Surrogate-model predictions

At the ML-r²SCAN+rVV10 level, Ba$_{2}$ZrO$_{4}$ (001) with a Hf$_{2}$Si (001) overlayer (remark: this method failed a lab check: work of separation) shows a work of separation of 1.4 J/m².
According to ML-r²SCAN+rVV10, FePt (100) with a TiB$_{2}$ (10$\bar{1}$2) overlayer has a work of separation of 4.2 J/m².